Values estimated by a neural network for possibly hypothetical materials.

formula, space group, system, theory, surface energy per unit area [J/m2]
ThFe4Ga, P-6m2, (10-10) surface, ML-r²SCAN, 1.71
hexagonal Pt2SnSb, No. 187, (10-11) face, ML-r²SCAN, 0.99
orthorhombic La3Mn3Mg, No. 63, (110) face, ML-r²SCAN, 0.91
orthorhombic Ca5Ag6Bi15Au9, No. 26, (110) face, ML-r²SCAN, 0.46
monoclinic Ba3Sn2S7, No. 14, (110) face, ML-r²SCAN, 0.38
ScCu2Zn, Fm-3m, (110) surface, ML-r²SCAN, 1.45
HfVIr5SnB2, Pmc21, (001) surface, ML-r²SCAN, 1.94
rhombohedral Sr2PdPuO6, No. 148, (01-12) face, ML-r²SCAN, 1.16